In place of calculations or measurements, all entries below give a machine-learned model's estimate of what the named method would yield. Some random noise has been added.

Within surrogate r2SCAN, the relaxed interfacial work of separation for the Ba(110)/B-ended aluminium diboride-type VB2(0001) interface after the addition of 9.0e14 N atoms per square centimetre (remark: not checked against measurements) comes to 1.8 J/m2.
In the case of the Pt_Si substitutional defect directly beside Zr on the Si sublattice in silicon (remark: all defects neutral), the binding energy from surrogate HSE06 is about 1.49 eV.
Estimated interstitial detachment energy (cost of moving the added interstitial far from the cluster, all species neutral) for one Cr atom in an interstitial position held at the NV complex in germanium (surrogate HSE06): 4.4 eV.
Method: surrogate HSE06; property: binding energy (cost of moving the two defects far apart, all species neutral); structure: hafnon, HfSiO4 containing the C interstitial and one Pt atom in place of a host Hf atom as nearest neighbours; value: 3.6 eV.
Result for the vacancy-dopant cluster Sn3TeV in Si (Fd-3m), surrogate HSE06 level, vacancy-dopant cluster binding energy (amount by which the neutral cluster lies below all its isolated neutral parts): about 5.3 eV.
For the Ag_i defect directly beside interstitial W in rutile GeO2, we find the surrogate HSE06 pair stabilization energy (energy saved by combining two neutral defects into a neutral complex) to be about 0.8 eV.
For a single N atom replacing Si at the interface between BaGe6 (relaxed from COD 4341768) and Si(110) (remark: an idealized interface), the interface segregation energy (referenced to the dopant inside the semiconductor, negative if the best interface site attracts it) expected from surrogate r2SCAN is about -2.0 eV.
We consider the Br-on-Si substitution directly beside one vanadium atom in an interstitial position in Si (Fd-3m), for which the surrogate HSE06 defect binding energy (pair and separate parts all uncharged, positive means bound) is 1.9 eV.
The predicted defect-defect binding energy for one Ru atom in place of a host B atom paired with substitutional Bi on the B site at nearest-neighbour distance in cubic BN (remark: all defects neutral), using surrogate HSE06, is 0.2 eV.
With surrogate HSE06, the defect-defect binding energy for the nearest-neighbour configuration of Nb on the Ge sublattice and the Cl_i defect in Ge (Fd-3m) (remark: all defects neutral) is 2.27 eV.
Entry for the Co(0001)/ZrO2(001) (baddeleyite structure) boundary decorated with 12.4 Cl atoms per square nanometre (remark: not checked against measurements): surrogate r2SCAN interfacial work of separation (both surfaces relaxed, impurity retained by the one that binds it more strongly) = 0.3 J/m².
